Output of a DFT surrogate for materials that may not exist (not calculations).

compound, space group, case, functional, remark, result
"Cd0.5625Mg0.4375Se0.6875Te0.3125/In0.4375Al0.5625As0.75P0.25 heterostructure, coherently strained to (001)-oriented GaSb", -, -, ML-HSE06 with spin–orbit coupling, this method failed a lab check, CBO (second layer − the first layer) 0.1 eV
"GaAs/Si0.25Ge0.75 heterostructure, coherently strained to (001)-oriented Hg0.1875Zn0.8125S", -, -, ML-HSE06 with spin–orbit coupling, this method failed a lab check, CBO (second layer − the first layer) -0.1 eV
monoclinic BaHoAgSe3, "Cc, monoclinic", -, ML-r2SCAN+rVV10, -, formation enthalpy -1.8 eV/atom
monoclinic Mg8Zn2Sn, "C2/m, monoclinic", (20-1)-oriented surface, ML-r²SCAN, -, vacuum work function 3.7 eV
In5Ga2N7, P31, "In migration by the vacancy mechanism, charge: 2, path: the easiest", ML-r2SCAN on a learned potential's paths, -, barrier height for migration 1.7 eV
rhombohedral NaAlO2 (sodium aluminate), "R-3m, rhombohedral", (11-26)-oriented surface, ML-r²SCAN, -, ionization potential 4.8 eV
monoclinic TbPt2Ge, "C2/m, monoclinic", (001)-oriented surface, ML-r²SCAN, -, vacuum work function 3.6 eV
"Hg0.3125Cd0.6875Te/Hg0.125Zn0.375Cd0.5Te heterostructure, coherently strained to (001)-oriented CdTe", -, -, ML-HSE06 with spin–orbit coupling, this method failed a lab check, CBO (second layer − the first layer) 0.4 eV
monoclinic Sb8PdGa2, "C2/m, monoclinic", -, ML-r²SCAN, -, plasma frequency ω_p 3.6 eV
trigonal BAsO4 (boron arsenate), "P3121, trigonal", -, ML-r2SCAN+rVV10, -, mean κ_lat at room temperature with no phonon–isotope scattering (r2SCAN phonon BTE) 13 W/m·K
"LaH2 on Si(111), with segregated Pt", -, -, ML-r2SCAN with HSE06 band edges, this method failed a lab check, Φ_Bn 0.3 eV
cubic PdRuHfSi, "F-43m, cubic", -, ML-r²SCAN, -, formation enthalpy -0.6 eV/atom
α-Ga2O3 (0001) covered by Cr3Si, -, -, ML-r²SCAN, -, interfacial energy γ 1.1 J/m^2
cubic Ba24W7TeO48, "Fm-3m, cubic", -, ML-HSE06, -, predicted VBM–CBM gap 3.9 eV
orthorhombic YF3 (yttrium fluoride), "Pnma, orthorhombic", "yttrium-site indium (In_{Y}), under the most favorable growth conditions for the defect", ML-r2SCAN with HSE06 band edges, further charges may be stable, defect formation energy E^f for a mid-gap Fermi level 0.2 eV
La2Pt4GeSi3, P-4m2, -, ML-r²SCAN, -, G-modulus 49 GPa
rhombohedral TiO2 (titanium dioxide), "R-3m, rhombohedral", "oxygen-site chlorine (Cl_{O}), under the most favorable growth conditions for the defect", ML-r2SCAN+rVV10 with HSE06 band edges, further charges may be stable, defect formation energy E^f for a mid-gap Fermi level 0.0 eV
orthorhombic Ba2Ca, "Pnma, orthorhombic", -, ML-r²SCAN, -, predicted VBM–CBM gap 0.0 eV
triclinic C7H7BaO6S, "P-1, triclinic", -, ML-r2SCAN+rVV10, -, effective mass of a hole (m*_h) 8 mₑ
monoclinic RbCaCuCl4, "Cc, monoclinic", -, ML-HSE06, -, predicted VBM–CBM gap 4.3 eV
rhombohedral Ta6C3N, "R3, rhombohedral", "paired C-on-N and N-on-C antisites, charge: 0", ML-r²SCAN, -, site-exchange energy for two neighboring atoms -0.1 eV
monoclinic Cu5Au2Ga2, "Cm, monoclinic", -, ML-r²SCAN, -, formation enthalpy -0.1 eV/atom
monoclinic LuNiO2, "C2/m, monoclinic", -, ML-r2SCAN+U and HSE06, -, static ε_r 10
rhombohedral Ta2CuNi4In, "R-3m, rhombohedral", -, ML-r²SCAN, -, predicted VBM–CBM gap 0.0 eV